Estimated by a model fitted to DFT

BeO [P63mc], migration of interstitial Ru, wurtzite, charge 0
functional: ML-r2SCAN
rate-limiting migration barrier: 1.03 eV

3C-SiC, O substituting C and migrating via a C vacancy carrying total charge 0
functional: estimated r2SCAN
long-range migration barrier: 4.22 eV